# Learned estimates of DFT results (not simulated directly)

SC in No. 225, C and S on each other's sites, charge: 0 by ML-DFT (r2SCAN) => site-exchange energy for two neighboring atoms 3.33 eV
Ca3HfTaP2N8 in No. 166, Ta and Ca on each other's sites, charge: 0 by ML-DFT (r2SCAN) => site-exchange energy for two neighboring atoms 3.10 eV